Surrogate-model predictions

S on C's site next to interstitial Cr in 4H-SiC in P63mc was studied in ML-HSE06 hybrid DFT, where its binding energy of the complex for (S_C–Cr_i) (q = +3) formed from S_C (q = +2) + Cr_i (q = +1) (positive means attraction) equals -1.17 eV. The Lu–vacancy complex (Lu_Hf–v_Hf) in monoclinic hafnium oxide was studied in surrogate HSE06 hybrid DFT, where its binding energy of the complex for EF at midgap (positive means attraction) equals -0.67 eV.